Estimates for ideal, clean interfaces

film of hexagonal Zr (101̄1) on orthorhombic SrGa₂Te₄ (110) by ML-r2SCAN+rVV10 (remark: this method failed a lab check: work of separation) => separation work 2.48 J/m^2
film of orthorhombic Ca₂Ge (100) on cubic SrTe (100) by ML-r2SCAN+rVV10 => separation work 0.74 J/m^2
film of tetragonal GeO₂ (100) on rhombohedral PrAlO₃ (011̄2) by ML-r2SCAN+rVV10 => separation work 1.2 J/m^2
film of rock-salt HoAs (100) on monoclinic TiO (201) by ML-r2SCAN+rVV10 => separation work 1.96 J/m^2
film of orthorhombic TlF₃ (010) on orthorhombic GeS (100) by ML-r2SCAN+rVV10 => separation work 0.6 J/m^2
film of tetragonal Ta₅Ge₃ (110) on orthorhombic Ru₂Si (010) by ML-r2SCAN+rVV10 => separation work 4.88 J/m^2
film of tetragonal Bi₂O₂Se (112) on tetragonal BaO₂ (110) by ML-r2SCAN+rVV10 => separation work 0.59 J/m^2
film of monoclinic La₂Si₂O₇ (011) on tetragonal Si₃Ge (112) [diamond structure (110)] by ML-r2SCAN+rVV10 => separation work 1.01 J/m^2
film of hexagonal Hf (0001) on monoclinic La₂Si₂O₇ (011) by ML-r2SCAN+rVV10 (remark: this method failed a lab check: work of separation) => separation work 1.37 J/m^2
film of CuPd (110) on LiYF₄ (112) (scheelite structure) by ML-r2SCAN+rVV10 (remark: this method failed a lab check: a work of adhesion's change between two substrates) => ideal work of separation (W_sep) 0.5 J/m^2
film of δ-Ni₂Si (100) on trigonal CaMg₂N₂ (101̄1) by ML-r2SCAN+rVV10 (remark: this method failed a lab check: work of separation) => separation work 2.23 J/m^2
film of tetragonal FePt (100) on cubic LaNi₂ (100) by ML-r2SCAN+rVV10 => separation work 3.63 J/m^2
P6/mmm YSi2(11-20) on R-3m NaYS2(0001) by ML-r2SCAN+rVV10 (remark: this method failed a lab check: work of separation) => separation work 0.73 J/m^2
P63/mmc Nb2GaC(0001) on R-3m HgIn(11-20) by ML-r2SCAN+rVV10 => separation work 2.91 J/m^2
film of cubic LaRu₂ (100) on cubic MgPd (100) by ML-r2SCAN+rVV10 => separation work 3.13 J/m^2
film of L10 MnPt (101) on hexagonal SrIn₂P₂ (0001) by ML-r2SCAN+rVV10 (remark: this method failed a lab check: work of separation) => separation work 2.15 J/m^2
I4/mcm Pt3Ge(101) on P-6m2 LiPd(10-11) by ML-r2SCAN+rVV10 => separation work 2.94 J/m^2
film of bcc Ta (111) on fcc Al (100) by ML-r2SCAN+rVV10 => separation work 4.14 J/m^2
P63/mmc Ta2GaC(0001) on R-3m PtCoO2(01-12) by ML-r2SCAN+rVV10 => separation work 4.32 J/m^2
film of MAX-phase V₂GaC (0001) on cubic LaSn₃ (111) by ML-r2SCAN+rVV10 => separation work 3.19 J/m^2
film of NiAs-type RhTe (101̄0) on cubic YSe (100) by ML-r2SCAN+rVV10 => separation work 1.28 J/m^2
film of tetragonal Nb₅Te₄ (110) on rhombohedral CuFeO₂ (011̄2) by ML-r2SCAN+rVV10 (remark: this method failed a lab check: work of separation) => separation work 0.77 J/m^2
film of PbFCl-type BaHCl (001) on trigonal B₂O₃ (011̄1) by ML-r2SCAN+rVV10 => separation work 0.4 J/m^2
film of tetragonal W₅Si₃ (100) on tetragonal CuBSe₂ (110) by ML-r2SCAN+rVV10 (remark: this method failed a lab check: work of separation) => separation work 1.35 J/m^2
film of cubic Co₂MnSi (110) on cubic Ba₂MgWO₆ (111) by ML-r2SCAN+rVV10 (remark: this method failed a lab check: work of separation) => separation work 0.87 J/m^2
film of Co (0001) on NaTaO₃ (010) (orthorhombic perovskite structure) by ML-r2SCAN+rVV10 (remark: this method failed a lab check: a work of adhesion's change between two substrates) => ideal work of separation (W_sep) 0.55 J/m^2
Fm-3m PbSe(111) on C2/c MgGeO3(11-1) by ML-r2SCAN+rVV10 => separation work 0.96 J/m^2
film of tetragonal CuAl₂ (211) on tetragonal MnGa (001) by ML-r2SCAN+rVV10 => separation work 3.43 J/m^2
film of trigonal MgCl₂ (0001) on tetragonal ZrO₂ (101) by ML-r2SCAN+rVV10 => separation work 0.35 J/m^2
film of tetragonal YSi₂ (001) on tetragonal CuInSe₂ (110) by ML-r2SCAN+rVV10 (remark: this method failed a lab check: work of separation) => separation work 0.85 J/m^2
film of tetragonal Ta₂B (101) on tetragonal CuBSe₂ (110) by ML-r2SCAN+rVV10 (remark: this method failed a lab check: work of separation) => separation work 2.44 J/m^2
film of cubic CoSi₂ (110) on cubic LuRh₂ (100) by ML-r2SCAN+rVV10 => separation work 3.67 J/m^2